Estimates, from a fitted model

For each compound: ML-estimated H_V [GPa]; ML-estimated bulk modulus [GPa]; ML-estimated thermal conductivity [W/(m K)]; ML-estimated atomic volume [Å³/atom]
C2CeFe2 is 8.7 160 6.8 12.35
NiSbRh is 2.62 160 24.3 14.90
Ta5Si4 is 15.9 220 15.3 15.34
DyTe6Tl9 is 1.05 29 0.434 32.2
NaCd2SiSb3 is 2.16 33 1.20 28.5
Zr0.07Pt0.93 is 1.65 270 32.9 15.56
Zn4Co is 3.80 110 26.6 14.16
Y0.91Ce0.09B2Ti2 is 9.6 120 24.7 14.63
ZrAu5Zn2 is 2.98 140 16.6 16.78
Hf5SiB2 is 14.1 160 16.2 16.33
ScCo3B is 11.7 180 19.5 11.37
Tb5B2Mo is 3.84 66 2.20 22.5
CuZn2AsSe4 is 2.24 54 2.07 22.8
Sm3Ta3MoO14 is 7.6 170 1.87 12.72
Ta1.68Ti1.32AlC2 is 6.4 210 23.1 12.75
Dy5Mg5Al12Fe4Pb6 is 4.18 76 2.41 19.95